Estimates, from a fitted model

Columns: ML-estimated bandgap [electron-volts]; ML-estimated Debye temperature θ_D [kelvin]
Ba6Ag4.51Sn2.49S16 = 2.1 228
MgAl2Se4 = 3.5 265
RbHoTe2 (R-3m) = 2.4 176
KInP1.95Na0.05S7 = 2.8 210
Y2HgSe4 = 1.3 186
Nd2Ge2Bi2Te5S3 = 0.62 183
CuGaS0.62Se1.38 = 1.9 285
Sb0.75SSn2.25Se2 = 0.8 189
Cl6KNb = 2.8 167
Ga4GeS7 = 3.2 293
Ca3AlSe2.4S1.6Cl = 3.6 285
Na3Ti3SnO9F = 3.4 512
InTl1.61Cs0.14Sb5.75Se11 = 1.1 161
Al0.05Ga1.95O3 = 5.0 563
Na2HfF2(SeO3)2 = 4.8 298
Li0.2Na0.8Br = 6.8 220
PrYO3 = 5.3 442
Eu0.95Ba0.05AgI5O15 = 2.4 225
MnAsSe (P2_1/c) = 1.2 253
K5Cd2As3 = 1.0 187
La1.6Nd0.4MnTiS6 = 0.8 303
Nd2Te3WO12 = 3.6 296
Na0.2Ag0.8F = 3.0 199
NdTeBr0.03Cl0.97 = 1.7 230
Ag3SF = 1.3 163
Ca1.9Sr0.1YNbO6 (Fm-3m) = 4.0 529
K2Co3S2 = 0.67 247
Zn0.51Cd0.49Te = 1.8 186
Tb2HfS5 = 1.5 302
YAl5O9 = 7.4 765
Ca2As2S7 = 2.4 274
Ge0.8887Sn0.008Si0.026C0.0773 = 0.61 370